Machine-learning estimates, not calculations

We ran estimated HSE06 on an interstitial F atom next to substitutional Cd on the Hf site in monoclinic HfO2 and found that its binding energy, neutral complex from neutral partners is 1.12 eV.